Properties predicted by machine learning for materials that may not exist (not first-principles results)

Si$_{4}$BiP$_{3}$ in R-3 by ML-r²SCAN+rVV10 → estimated band gap 0.32 eV
amorphous 23.5Ga$_{2}$O$_{3}$-27.2WO$_{3}$-25.9SiO$_{2}$-23.5ZnO (mol%) by ML-r²SCAN+rVV10 (remark: a learned potential made the glass) → formation energy -2.20 eV/atom
MgZnS$_{2}$ in P-4m2, substitutional Yb on the Mg site by ML-r²SCAN with HSE06 band edges (remark: further charges may be stable) → transition level above valence band (+1/0) 1.50 eV
ThVN$_{2}$ in Pnma by ML-DFT-PBEsol → shear modulus 124 GPa
a-ZrO$_{2}$–crystalline NbZrN$_{2}$ interface by ML-DFT (r2SCAN) (remark: a learned potential made the glass; this method failed a lab check) → effective work function 3.52 eV
Y4N2SeS2 in C2/m, (31-1) surface by ML-DFT (r2SCAN) → ionization potential 4.49 eV
CaAg on InAlAs2(001) by ML-r²SCAN with HSE06 band edges (remark: this method failed a lab check) → electron barrier 0.12 eV
junction between Sr$_{0.5}$Pb$_{0.5}$ZrO$_{3}$ and BaSn$_{0.5}$Ge$_{0.5}$O$_{3}$ (substrate: SrTiO$_{3}$(001)) by an ML model of a dielectric-dependent hybrid + spin-orbit coupling (remark: this method failed a lab check) → hole barrier from the first layer into the second 1.26 eV